Estimates, from a fitted model

# ML-estimated Debye temperature [K]; ML-estimated incompressibility [GPa]; ML-estimated shear modulus [gigapascals]
W5CdP2: 310, 255, 94
Li3Cd2SbS6: 262, 39.9, 15.7
Si4Pd2O: 352, 131, 50
Bi12FeGe3S22: 200, 40.1, 20.7
Mg3Sc2Si3O12: 735, 151, 84
Ni2O: 391, 179, 56
SrCu2As1.9Sb0.1 (space group I4/mmm, tetragonal): 251, 64, 28.5
Ca2S4Rh: 302, 67, 26.1
Ti8In41: 193, 64, 26.7
CsNaSb2: 141, 15.7, 7.8
Ru2S: 344, 195, 70
LuCoMo4: 300, 202, 62
Sr0.02Ba0.98Ag2SnSe4: 160, 34.4, 14.3
Na5Cl13C4As2O16 (space group C2/c, monoclinic): 203, 13.5, 6.5
TiTaN: 461, 248, 127
La3Ge4S3: 299, 77, 41.2